Neural-network predictions for materials that may not exist:

With ML-DFT-r2SCAN, we obtain for V2Zn2O7 (C2/c, No. 15) an average linear thermal expansion coefficient at 300 K of 1.7 ×10⁻⁶ K⁻¹.
With ML-DFT-r2SCAN, we obtain for YZrAu6 (P4/mmm) a ΔE_f of -0.58 eV atom⁻¹.
With ML-r²SCAN with HSE06 band edges, we obtain for Sc3RuC4 on β-Ga2O3(100) (remark: this method failed a lab check) a Schottky barrier height for electrons of 0.00 eV.
Calculations on ZnAg2GeSe4 (I-42m, No. 121) with ML-r²SCAN+rVV10 yield a m_h of 0.66 m_e.
With ML-r²SCAN with HSE06 band edges, we obtain for the antimony vacancy in BeSb2 (C2/c, No. 15) (optimal growth conditions for forming the defect) (remark: further charges may be stable) a formation energy for E_F in the middle of the band gap of 2.39 eV.
With ML-DFT-r2SCAN, we obtain for Ti2RhSr3O9 (P4/mmm, No. 123) a predicted band-gap energy of 0.00 eV.
With ML-DFT-HSE06, we obtain for CsLiF2 (I4/mcm) a predicted band-gap energy of 8.22 eV.
Calculations on strontium dissolved at low concentration in Cu with ML-DFT-r2SCAN yield a solution energy E_sol (elemental solute reference) of 2.96 eV.
With ML-DFT-r2SCAN, we obtain for Ga3Pd2Sr (Cmcm, No. 63) a bulk elastic modulus of 88 GPa.
With ML-DFT-r2SCAN, we obtain for GaAlBN3 (Cc) (at 300 K) a lattice thermal conductivity κ_pure of isotopically pure material of 58 W/mK.
With an ML model of the study of a defect (r²SCAN, against HSE06's band edges), we obtain for fluorine in an interstitial position in V2Cu3O8 (P-1, No. 2) (remark: further charges may be stable) a ΔE_f of the defect at midgap under optimal growth conditions for its formation of 1.57 eV.
With ML-DFT-r2SCAN, we obtain for a-Ta0.57Si0.43O1.523N0.508 (remark: a learned potential made the glass) a ΔE_f of -2.37 eV atom⁻¹.
With ML-DFT-r2SCAN, we obtain for Y6Li2P (P21/c) a predicted band-gap energy of 0.00 eV.
With ML-r²SCAN, with PBEsol's ε∞, we obtain for GdGe22SbO48 (Cmm2, No. 35) a static ε_r of 14.2.
With ML-DFT-HSE06, we obtain for GaMgRbSe3 (Cm, No. 8) a predicted band-gap energy of 2.43 eV.
Calculations on Al0.4375Ga0.5625As0.4375P0.5625/GaAs on GaAs(001) with ML-HSE06 + spin-orbit coupling (remark: this method failed a lab check) yield an E_c(second layer) - E_c(first layer) of -0.11 eV.
With ML-r²SCAN+U, we obtain for MnNi2O4 (I41/acd, No. 142) (at 300 kelvin) a lattice thermal conductivity κ_pure of isotopically pure material of 24.5 W/mK.
Calculations on Sc5Ti2Al13 (P4/mmm) with ML-DFT-r2SCAN yield an unscreened plasma frequency of 3.43 eV.
Calculations on K9Si9Bi5H6O33 (P1, No. 1) with ML-DFT-r2SCAN yield a m_h of 8.3 m_e.
Calculations on BL Ni3SiTe6 with ML-r²SCAN+rVV10 (remark: this method failed a lab check) yield an interlayer separation energy of 0.456 J m⁻².
Calculations on a-Ce27Ga12Si4Te44Se13 with ML-DFT-HSE06 (remark: a learned potential made the glass) yield a predicted gap without tail states of 2.36 eV.
Calculations on GaCo2As (P21, No. 4) with ML-DFT-r2SCAN yield a ΔE_f of -0.09 eV atom⁻¹.
Calculations on P4/mmm NbRu(111) on 4H SiC(11-20) with ML-r²SCAN+rVV10 with HSE06 band edges (remark: this method failed a lab check) yield a Schottky barrier height for electrons of 1.60 eV.
With ML-r²SCAN+rVV10, we obtain for Sb9H11Cl2NO2 (P-1, No. 2) a m_e* of 0.66 m_e.
Calculations on amorphous SiO2/HfO2 with a mixed-oxide dipole layer (75% Ca, 25% Ac) with ML-DFT-r2SCAN (remark: a learned potential made the glass; this method failed a lab check; the HfO2 is largely crystalline) yield a ΔV_th of -0.830 V.
With ML-DFT-r2SCAN, we obtain for Y12Sn2Pd4Ru9Pt6 (C2/m) an unscreened plasma frequency of 2.32 eV.
Calculations on amorphous SiO2/HfO2 with a mixed-oxide dipole layer (75% Ga, 25% Lu) with ML-DFT-r2SCAN (remark: a learned potential made the glass; this method failed a lab check; the HfO2 is largely crystalline) yield a ΔV_th of 0.026 V.
Calculations on the (111) surface of MoO2 (C2/c, No. 15) (from the bulk band edges) with ML-DFT-r2SCAN yield an ionization energy of 5.25 eV.
Calculations on amorphous As75Al17La8 oxide with ML-DFT-r2SCAN (remark: a learned potential made the glass) yield a ΔE_f of -2.20 eV atom⁻¹.
With ML-r²SCAN+rVV10 with HSE06 band edges, we obtain for S vacancy in AgMg2AlS4 (I-42m) (in the growth that favours it most) (remark: further charges may be stable) a formation energy for E_F in the middle of the band gap of 2.96 eV.
Calculations on SnYF7 (P21, No. 4) with ML-DFT-r2SCAN yield a static ε_r of 6.43.
Calculations on V3GaC(100) (Pm-3m) covered by W2C(111), fit 2 with ML-r²SCAN+rVV10 (remark: this method failed a lab check) yield a work of interfacial separation of 4.84 J m⁻².